Surrogate-model predictions

At the ML-predicted r²SCAN+rVV10 level, a hexagonal WC (101̄1)/cubic MgS (100) junction (remark: this method failed a lab check: work of separation) shows a W_sep of 1.8 J/m². According to ML-predicted r²SCAN+rVV10, a cubic Co₂MnSi (110)/orthorhombic CaZrO₃ (001) junction (remark: this method failed a lab check: work of separation) has a W_sep of 1.52 J/m².